# Approximate values from a learned model for known or invented materials (not simulated directly)

Q: What does ML-r2SCAN+rVV10 on a learned potential's paths give for migration of the sulfur interstitial in SnAsS3 in R3m, No. 160 (path: the easiest)?
A: The migration energy is 0.56 eV.

Task: estimate the ML-HSE06 on a learned potential's paths result for migration of the strontium interstitial in Sr3CdSe4 in P-43m, No. 215 (ion charge: 2, path: the easiest).
Answer: migration energy 0.68 eV

Task: estimate the ML-HSE06 on a learned potential's paths result for bromine vacancy hopping in MoLaO4Br in C2/m, No. 12 (ion charge: -1, path: the easiest).
Answer: migration energy 0.94 eV

Task: estimate the ML-HSE06 on a learned potential's paths result for migration of the antimony interstitial in HgCsSbSe3 in Cmc21, No. 36 (ion charge: 1, path: the easiest).
Answer: migration energy 0.48 eV